Estimated by a model fitted to DFT

3C-SiC (F-43m), phosphorus atom occupying a silicon site next to a sulfur atom occupying a carbon site by estimated HSE06 -> binding energy (attraction positive) for P_Si(+1) + S_C(+2) + 2 e⁻ → P_Si–S_C(+1) -0.18 eV
rock-salt MgO, nearest-neighbour configuration of one Re atom in place of a host Mg atom and the Ti-on-Mg substitution by ML-predicted HSE06 -> binding energy of the neutral pair 0.55 eV